Surrogate-model predictions

1. tetragonal SnO(001) covered by orthorhombic SrCaSn(001): ML-predicted r2SCAN+rVV10 separation work 0.47 J/m²
2. cubic InSb(100) covered by tetragonal TaTe4(100): ML-predicted r2SCAN+rVV10 (remark: this method failed a lab check: work of separation) separation work 0.89 J/m²